These calculated values have been blurred a little, so none is exact.

Property: E_mig along [0 1 0]; system: Va_Zr-mediated Sr_Zr diffusion in monoclinic zirconium dioxide (P2_1/c, net charge -6) (remark: The guest and the vacancy have formal charges of one sign, so they may repel, and be kept together only by the definition); approximate HSE06 value: about 2.84 eV.
Question: For migration of the Cu interstitial in bixbyite scandia (Ia-3, singly positive), what is the 3D migration barrier in approximate HSE06? Answer: 0.49 eV.
For Va_Zn-mediated Ti_Zn diffusion in zinc-blende ZnS (F-43m, net charge 0), the 3D migration barrier expected from approximate HSE06 is 1.50 eV.
Our approximate HSE06 estimate of the 3D migration barrier for Si migration by the interstitial mechanism in ZnSe (F-43m, zinc-blende, charge 0) is 0.30 eV.
Based on approximate r2SCAN, the 2D migration barrier in the (0 0 1) plane for migration of the Cl interstitial in hexagonal boron nitride (P6_3/mmc, singly negative) is estimated at 0.08 eV.
For migration of the Ta interstitial in wurtzite gallium nitride (P6_3mc, doubly positive, unpaired electrons: 1), the 2D migration barrier in the (0 0 1) plane expected from approximate r2SCAN is 1.15 eV.
For Zr migration by the interstitial mechanism in Al2O3 (C2/m, θ-phase, charge +2), the approximate HSE06 E_mig along [0 0 1] is about 1.8 eV.
[approximate HSE06] The 3D migration barrier for Va_P-mediated Se_P diffusion in zinc-blende gallium phosphide (F-43m, doubly negative) is 3.30 eV.
In this work, the E_mig along [0 1 0] for Va_Al-mediated Sn_Al diffusion in θ-aluminum oxide (C2/m, doubly negative) (remark: The r2SCAN search in the smaller supercell gave a path whose top lies 0.3 eV above this path's highest saddle in that same cell) at the approximate r2SCAN level is about 2.8 eV.
Question: For Va_Ti-mediated Sn_Ti diffusion in rock-salt titanium carbide (Fm-3m) (remark: The search reached its limit of time before it had tried every likely hop, so a lower path is likelier than usual; In r2SCAN the search met a form with two or more host atoms on other elements' sites, 4.6 eV under the path's top; The C atoms round a vacancy of Ti can bond to each other in many ways, of which a search meets only some), what is the 3D migration barrier in approximate r2SCAN? Answer: about 5.27 eV.
With exchange and correlation described by approximate r2SCAN, the 3D migration barrier for migration of the H interstitial in zinc-blende ZnS (F-43m, singly positive) is about 0.40 eV.
What does approximate HSE06 give for the 3D migration barrier of migration of the Mn interstitial in corundum aluminum oxide (R-3c, triply positive, unpaired electrons: 2) (remark: If the spin changes on the way, to 4 unpaired electrons, the barrier in r2SCAN could be as low as 2.45 eV; In HSE06 the form with 4 unpaired electrons is 0.11 eV lower, and its own barrier is 2.27 eV)? about 3.29 eV.
Within approximate r2SCAN, the E_mig along [1 0 1] for migration of the Ti interstitial in monoclinic hafnia (P2_1/c, doubly positive) (remark: If the spin changes on the way, to 2 unpaired electrons, the barrier in r2SCAN could be as low as 2.66 eV; If the spin changes on the way, to 2 unpaired electrons, the barrier in HSE06 could be as low as 2.61 eV) comes to about 3.01 eV.
Using approximate r2SCAN, we find that the 2D migration barrier in the (1 0 0) plane for Va_O-mediated F_O diffusion in monoclinic hafnia (P2_1/c, singly positive) is about 3.20 eV.
